Estimates, from a fitted model

For each compound: ML-estimated Debye temperature [kelvins]; ML-estimated elastic modulus [GPa]; ML-estimated heat of formation [eV/atom]
Tl3Ga: 87.6 17 0.01
PdGeNd: 256 110 -0.99
CuRh₂Se₃.₉Te₀.₁: 196 63 -0.44
Cr₀.₉₈Fe₀.₀₂: 613 280 0.07
SbGaS₃: 221 40 -0.57
CaMg3Al7: 458 90 -0.14
Cr0.6Mn0.4PdP: 291 140 -0.55
La3(Si3Ni4)2: 384 150 -0.68
AgHgAs₀.₉₅Sb₀.₀₅S₃: 165 35 -0.19
V₆LuSi₆: 621 290 -0.57
Li4Zn4Rh3O14: 440 120 -1.47
NiMg₃N: 478 140 -0.51
Ni₂RbS₂ [#139]: 232 53 -0.73
Cu₉CaSi₄: 403 160 -0.21
Ti₅Ge₂.₄Ru₀.₆: 387 200 -0.66
TbCr2Ge2: 318 120 -0.49
Ho0.96Te0.94Se0.06 [Fm-3m]: 184 65 -1.67
Ce₀.₀₆Nd₀.₉₄K₂ [#194]: 110 7.1 0.09
RuPd2As2 [I4/mmm]: 257 130 -0.39
LaSr₀.₁Ba₀.₉NiO₄: 352 140 -2.69
InRbSb: 148 27 -0.41
FeCeO₃: 448 190 -2.88
SrK₂O₂: 336 62 -2.02
CsS2Br6: 114 13 -0.64
Zr₅Al₁.₈₉Si₁.₁₁: 376 180 -0.68
Mo₀.₉₃Re₀.₀₇: 447 340 -0.02
SnCu₂EuS₂Te₂: 202 52 -0.77
LiCoSe2: 280 71 -0.75
Os₂BaP₂ [#139]: 293 150 -0.73
Eu₀.₉₆Ga₀.₀₄: 121 20 -0.12
SbCo₂ [#62]: 322 150 -0.06
LaGe₁₂Pd₄: 237 71 -0.36